{"compound": "Co1 N2 Tc1", "space_group": "I-42d, no. 122", "method": "ML-r2SCAN", "compression modulus [GPa]": 194}